Rough figures, taken from calculations and perturbed at random

formula  symmetry  system  functional  remark  result
monoclinic HfO2  P21/c  Lu substituting for Hf next to substitutional Sn on the Hf sublattice  approximate HSE06  -  binding energy (positive if they attract) (Fermi level at mid-gap) 0.3 eV
diamond cubic Si  -  Pt on Si's site next to interstitial F  approximate HSE06  -  binding energy of the pair in charge state +1 0.96 eV
HfZrO4  Pc  nearest-neighbor pair of a C_O substitution and an Al_Hf substitution, an ordered alloy  approximate HSE06  -  E_B (neutral) 3.4 eV
wurtzite GaN  P63mc  nearest-neighbor pair of Ge at a Ga site and Be in place of one Ga atom  approximate HSE06  -  binding energy of the complex formed via Be_Ga(-1) + Ge_Ga(+1) → Be_Ga–Ge_Ga(0) 0.52 eV
alpha-quartz SiO2  P3221  nearest-neighbor pair of a vacant O site and a Mg_Si substitution  approximate HSE06  -  fixed-charge binding energy (q = +1) 4.49 eV
wurtzite AlN  -  Mg in place of one Al atom next to Sc replacing an Al atom  approximate HSE06  -  equilibrium binding energy at the valence band's top -0.07 eV
4H-SiC  -  complex of arsenic at a silicon site and gallium on the silicon site  approximate HSE06  -  pair binding energy for a Fermi level at the conduction band's bottom 0.11 eV
cubic Y2O3  -  F substituting for O in the first coordination shell of the Ca_Y substitutional defect  approximate HSE06  the host may rearrange around Ca_Y(+1)  binding energy evaluated at the host's own trapped hole's level -0.05 eV
rutile GeO2  -  Si_Ge substitutional defect as a nearest neighbour of Al substituting for Ge  approximate HSE06  -  energy gain upon Al_Ge(0) + Si_Ge(0) → Al_Ge–Si_Ge(0) -0.08 eV
β-Ga2O3  -  hafnium atom occupying a gallium site next to magnesium in place of one gallium atom  approximate HSE06  -  binding energy (positive if they attract) (Fermi level at the host's own trapped hole's level) 0.15 eV